Estimates for ideal, clean interfaces

surrogate r²SCAN+rVV10 predicts that Fm-3m NdSe(100) on R-3m RbSmO2(10-11) (remark: this method failed a lab check: work of separation) has a work of separation of 0.68 J/m².

surrogate r²SCAN+rVV10 predicts that face-centered cubic Pt (110) on a WC-type ZrTe (10-11) substrate has a work of separation of 4.47 J/m².

surrogate r²SCAN+rVV10 gives monoclinic Pd7Se2 (001) on a cubic MnSe (100) substrate (remark: this method failed a lab check: work of separation) a work of separation of 1.46 J/m².

surrogate r²SCAN+rVV10 predicts that trigonal SiTe2 (0001) on an orthorhombic VB (010) substrate has a work of separation of 3.07 J/m².

surrogate r²SCAN+rVV10 gives wurtzite-stannite Cu2HgSiS4 (010) on a cubic CdSe (110) substrate a work of separation of 0.51 J/m².

surrogate r²SCAN+rVV10 predicts that cubic YMg (111) on an α-Ta (110) substrate has a work of separation of 2.5 J/m².

surrogate r²SCAN+rVV10 predicts that cubic CdS (100) on a rhombohedral KErS2 (10-14) substrate has a work of separation of 0.77 J/m².

surrogate r²SCAN+rVV10 gives Pm-3m NdHg(100) on F-43m GaSb(100) (remark: this method failed a lab check: work of separation) a work of separation of 2.54 J/m².

surrogate r²SCAN+rVV10 predicts that cubic LaSn3 (100) on a hexagonal Ta2GaC (0001) substrate has a work of separation of 3.3 J/m².

surrogate r²SCAN+rVV10 gives cubic ScSe (100) on a rutile-type RuO2 (110) substrate a work of separation of 3.58 J/m².

surrogate r²SCAN+rVV10 predicts that tetragonal Hf5Te4 (100) on a half-Heusler ZrCoBi (110) substrate (remark: this method failed a lab check: work of separation) has a work of separation of 1.62 J/m².

surrogate r²SCAN+rVV10 gives FeB-type ZrGe (110) on a cubic GaP (100) substrate (remark: this method failed a lab check: work of separation) a work of separation of 2.21 J/m².

surrogate r²SCAN+rVV10 predicts that orthorhombic GeAsSe (001) on a tetragonal CaMoO4 (001) substrate has a work of separation of 0.35 J/m².

surrogate r²SCAN+rVV10 predicts that hexagonal Ti2GaC (10-10) on a monoclinic SrBi2O4 (100) substrate (remark: this method failed a lab check: work of separation) has a work of separation of 0.82 J/m².

surrogate r²SCAN+rVV10 predicts that cubic Laves phase YPt2 (110) on a TiAl3-type NbGa3 (112) substrate has a work of separation of 3.07 J/m².

surrogate r²SCAN+rVV10 gives trigonal Sm2O2S (0001) on a cubic CsHgF3 (100) substrate a work of separation of 1.58 J/m².